Machine-learning estimates, not calculations

We ran ML-predicted r2SCAN meta-GGA on migration of the Au_Si–v_Si pair in 4H-silicon carbide [P63mc, no. 186] (singly negative) and found that its migration barrier is 4.31 eV.
When the Hf_Zn–Mn_Zn pair in zinc blende ZnS is calculated with surrogate HSE06 hybrid DFT, the pairing energy (Fermi energy at the conduction band edge, positive = bound) is -0.58 eV.
We ran estimated HSE06 hybrid DFT on the Sc_Al–Y_Al pair in wurtzite aluminum nitride [P63mc, no. 186] and found that its pairing energy ((Sc_Al-Y_Al)⁻ from Sc_Al⁰ + Y_Al⁰ + e⁻, positive = bound) is 0.06 eV.
We ran ML-estimated HSE06 hybrid DFT on the N_O–S_O pair in c-indium oxide and found that its pairing energy (Fermi energy at the conduction band edge, positive = bound) is 0.15 eV.
When Na on Hf's site next to Si on Hf's site in HfO2 [Pca21] is calculated with estimated HSE06 hybrid DFT, the pairing energy ((Na_Hf-Si_Hf)⁵⁻ from Na_Hf³⁻ + Si_Hf²⁻, positive = bound) is -0.41 eV.
When the Y_Ga–v_P pair in zinc blende gallium phosphide is calculated with ML-HSE06 hybrid DFT, the pairing energy ((Y_Ga-v_P)³⁺ from Y_Ga⁰ + v_P³⁺, positive = bound) is 0.58 eV.
We ran ML-HSE06 hybrid DFT on Al on Si's site next to Be on Si's site in alpha-quartz SiO2 [P3221] (remark: shallow levels aren't counted) and found that its (+/0) thermodynamic transition level above the valence band edge is 0.42 eV.
We ran estimated HSE06 hybrid DFT on the Ag_Sn–Ti_Sn pair in rutile tin dioxide [P42/mnm, no. 136] and found that its pairing energy ((Ag_Sn-Ti_Sn)³⁻ from Ag_Sn³⁻ + Ti_Sn⁰, positive = bound) is 0.37 eV.
We ran ML-predicted HSE06 hybrid DFT on Hf on Al's site next to interstitial Be in α-Al2O3 [R-3c] and found that its pairing energy (neutral pair from neutral constituents, positive = bound) is 1.51 eV.
We ran estimated HSE06 hybrid DFT on the Co_i–K_i pair in cubic diamond (carbon) and found that its pairing energy (Fermi energy at mid-gap, positive = bound) is -0.82 eV.
We ran ML-HSE06 hybrid DFT on the K_i–Mn_i pair in diamond cubic silicon (remark: shallow levels aren't counted) and found that its (+/0) thermodynamic transition level above the valence band edge is 1.04 eV.
When K on Ga's site next to Zn on Ga's site in β-Ga2O3 [C2/m] is calculated with ML-predicted HSE06 hybrid DFT, the pairing energy ((K_Ga-Zn_Ga)³⁻ from K_Ga²⁻ + Zn_Ga⁻, positive = bound) is -0.69 eV.